According to ML-HSE06 with spin–orbit coupling, the AlSb0.125As0.875–GaSb0.5625As0.4375 heterointerface, strained to Si0.75Ge0.25 (001) (remark: this method failed a lab check) has a hole barrier from the first layer into the second of -1.03 eV.